Within ML-r²SCAN, Al3Ni on amorphous ZrO2 with 7 O/nm² between them (remark: a learned potential made the glass) is found to have a work of separation W_sep without relaxation of 3.3 J m-2.
Within ML-r2SCAN with HSE06 band edges, Cr_Ti in TiO2 (space group Pbcn, orthorhombic) (under the most favorable growth conditions for the defect) (remark: further charges may be stable) is found to have a ΔHf (EF = E_VBM + Eg/2) of 0.3 eV.
Within ML-r²SCAN, Sr4Cu14Ni2SbAu7 (space group Cmmm, orthorhombic) is found to have a modulus of rigidity (G) of 37 GPa.
the MgS0.875Te0.125/GaAs0.875P0.125 heterojunction grown on GaAs(001) was studied in ML-HSE06+SOC (remark: this method failed a lab check), where its conduction-band offset (GaAs0.875P0.125 minus MgS0.875Te0.125) equals -0.4 eV.
Within ML-r²SCAN, Zn2SrO3 (space group Cmc2_1, orthorhombic) (temperature: 300) is found to have an average lattice thermal conductivity κL at room temperature without isotope scattering (Boltzmann transport equation, r2SCAN) of 5 W/(m·K).
Within ML-r2SCAN with HSE06 band edges, Ag_Zr in Zr3La4O12 (space group P1, triclinic) (under the most favorable growth conditions for the defect) (remark: further charges may be stable) is found to have a ΔHf (EF = E_VBM + Eg/2) of 0.8 eV.
Sn3As2S6 (space group P-3, trigonal) was studied in ML-r2SCAN+rVV10 (remark: without LO-TO splitting), where its highest optical phonon frequency at Γ equals 353 cm⁻¹.
Within ML-r²SCAN, a-SiO2/(Eu,Ti)Ox/a-HfO2 (Eu:Ti = 50:50 in the interlayer) (remark: a learned potential made the glass; this method failed a lab check; the HfO2 is largely crystalline) is found to have a threshold voltage shift of -0.22 V.
Within ML-r²SCAN, the (010) surface of HfGa6 (space group Cmcm) is found to have a surface energy γ of 0.8 J m-2.
GaScSiO5 (space group Cc, monoclinic) was studied in ML-DD-r2SCANH with spin-orbit coupling, where its estimated E_gap equals 7.4 eV.
RuAs4 (space group P2_1/c, monoclinic) was studied in ML-r²SCAN, where its average lattice thermal conductivity κL at room temperature without isotope scattering (Boltzmann transport equation, r2SCAN) equals 14 W/(m·K).
Sr2O2H2ICl (space group P3m1, trigonal) was studied in ML-r²SCAN, where its bulk elastic modulus equals 29 GPa.
In as a dilute alloying solute in Zr (space group P6_3/mmc, hexagonal) was studied in ML-r²SCAN, where its solution energy referenced to the solute's elemental chemical potential equals -0.9 eV.
Fm-3m LiBr(100) on I4/mmm XeF2(101) was studied in ML-r2SCAN+rVV10 (remark: this method failed a lab check), where its W_sep equals 0.3 J m-2.
K5AmSiSn3O14 (space group C2/m, monoclinic) was studied in ML-r²SCAN (remark: without LO-TO splitting), where its highest optical phonon frequency at Γ equals 880 cm⁻¹.
amorphous Si82B18 oxide was studied in ML-r2SCAN+rVV10 (remark: a learned potential made the glass), where its density equals 2.1 g cm⁻³.
Within ML-r²SCAN, Ga8Ir3Tm3 (space group Immm, orthorhombic) (remark: 4f levels left out) is found to have an estimated E_gap of 0.0 eV.
Neutral Va_O in K2NiF4-type FeSr2O4 (oxygen-rich environment) was studied in ML-r²SCAN, where its formation energy E_f equals 1.7 eV.
P-4m2 AlInP2(112) [zincblende (110)] on Fd-3m Ge(111), fit 3 was studied in ML-r2SCAN+rVV10 with HSE06 band edges, where its valence-band offset (AlInP2 minus Ge) equals -1.2 eV.
Within ML-r²SCAN, BiTi on amorphous HfSiO4 (remark: a learned potential made the glass) is found to have a work of separation W_sep without relaxation of 0.4 J m-2.
Within ML-r2SCAN+rVV10, amorphous Ti20Si6Se74 (remark: a learned potential made the glass) is found to have a ΔE_form of -0.6 eV atom⁻¹.
KNa5AlAs3 (space group P-42m) was studied in ML-r²SCAN, where its estimated E_gap equals 1.0 eV.
a (010)-oriented Be4SrO5 surface (space group C2, monoclinic) was studied in ML-r²SCAN, where its surface energy γ equals 1.3 J m-2.
amorphous TiO2–Al2O3–WO3 (75.4 mol% TiO2, 14.3 mol% Al2O3, 10.3 mol% WO3) was studied in ML-r²SCAN (remark: a learned potential made the glass), where its εs equals 21.